Estimates from a network trained on simulations for real and hypothetical materials (not simulated directly):

* NaRh$_{5}$P$_{3}$ in P4/nmm: ML-r2SCAN meta-GGA plasma frequency ω$_{p}$ 3.1 eV
* SrCaSiN2O2 in C2, Mn on Sr's site: ML-r2SCAN with HSE06 band edges (remark: further charges may be stable) transition level ε(0/1+) measured from the VBM 1.0 eV
* non-crystalline Ba$_{0.35}$Si$_{0.23}$As$_{0.42}$: ML-r2SCAN+rVV10 (remark: a learned potential made the glass) mass density 4.7 g/cc
* Cs$_{2}$LiBiCl$_{6}$ in Fm-3m: ML-r2SCAN meta-GGA CBM effective mass 0.7 m_0
* TiFeGeF$_{9}$ in P-1, at 300 K: ML-r2SCAN+U phonon thermal conductivity of the isotopically pure crystal 1.3 W/(m K)
* V$_{2}$Rh$_{3}$Si in Cmmm: ML-r2SCAN meta-GGA formation energy -0.6 eV atom⁻¹
* FeCo3Ni3 in P63/m: ML-r2SCAN meta-GGA formation energy 0.0 eV atom⁻¹
* monolayer phosphorene on Ni(110): ML-r2SCAN+rVV10 with HSE06 band edges (remark: this method failed a lab check) n-type barrier height 0.7 eV